Estimates for ideal, clean interfaces

antimony trisulfide (101) (Pnma) covered by scandium arsenide (100) (Fm-3m) / estimated r2SCAN+rVV10 (remark: this method failed a lab check: work of separation) / W_sep: 0.96 J m⁻²
copper(I) chloride (110) (F-43m) covered by yttrium dihydride (111) (Fm-3m) / estimated r2SCAN+rVV10 (remark: this method failed a lab check: work of separation) / W_sep: 1.25 J m⁻²
Ir(001) on MoSi2(101) (molybdenum disilicide structure) / estimated r2SCAN+rVV10 (remark: this method has passed no lab check, and failed one on pairs that react) / W_sep: 5.07 J m⁻²
Pnma Ni3B(001) on P-6m2 WC(10-11) / estimated r2SCAN+rVV10 / W_sep: 4.74 J m⁻²
copper tantalum selenide (100) (P-43m) covered by NbPd3(001) (I4/mmm) / estimated r2SCAN+rVV10 (remark: this method failed a lab check: work of separation) / W_sep: 1.85 J m⁻²
SrSn2As2(0001) (R-3m) covered by TiIr3(110) (Pm-3m) / estimated r2SCAN+rVV10 / W_sep: 2.37 J m⁻²
SrGd2O4(001) (Pnma) covered by FeNi3(110) (Pm-3m) / estimated r2SCAN+rVV10 (remark: this method failed a lab check: work of separation) / W_sep: 1.67 J m⁻²
aluminum arsenide (110) (F-43m) covered by hafnium ditelluride (0001) (P-3m1) / estimated r2SCAN+rVV10 (remark: this method failed a lab check: work of separation) / W_sep: 0.21 J m⁻²
Sr3BiN(100) (Pm-3m) covered by niobium arsenide (001) (I4_1md) / estimated r2SCAN+rVV10 (remark: this method failed a lab check: work of separation) / W_sep: 1.72 J m⁻²
lanthanum oxyselenide (01-11) (P-3m1) covered by molybdenum(110) (Im-3m) / estimated r2SCAN+rVV10 (remark: this method failed a lab check: work of separation) / W_sep: 1.54 J m⁻²
BaAg5(11-21) (P6/mmm) covered by Nb5Te4(100) (I4/m) / estimated r2SCAN+rVV10 / W_sep: 0.65 J m⁻²
mercuric fluoride (100) (Fm-3m) covered by V3B2(201) (P4/mbm) / estimated r2SCAN+rVV10 (remark: this method failed a lab check: work of separation) / W_sep: 4.1 J m⁻²